## As1 Ba5 Sn2 (space group I4/mcm)
ML-DFT (r2SCAN) results
elastic shear modulus: 16 GPa

## Na3 Ta1 Te4 (space group Pmn2_1)
ML-r2SCAN+rVV10 results
remark: without LO-TO splitting
maximum zone-center phonon frequency (no LO-TO splitting): 237 cm⁻¹

## InRhO3 (space group R-3)
ML-hybrid DFT (HSE06) results
predicted band-gap energy: 2.7 eV

## In (101)/MgAl2C2 (0001) interface
ML-r2SCAN+rVV10 with HSE06 band edges results
remark: this method failed a lab check
electron Schottky barrier: 1.6 eV

## amorphous Ga41As12Se28S19
ML-r2SCAN+D3 results
remark: a learned potential made the glass
formation energy per atom: -0.6 eV/atom

## KGdVBi3PtO10 (space group P-1)
ML-DFT (r2SCAN) results
remark: without LO-TO splitting
maximum zone-center phonon frequency (no LO-TO splitting): 766 cm⁻¹

## amorphous Ge63Zn37 oxide
ML-DFT (r2SCAN) results
remark: a learned potential made the glass
DC dielectric constant: 9

## ScAs on AlGaN2(000-1)
ML-DFT (r2SCAN) results
interfacial energy σ: 1.2 J/m²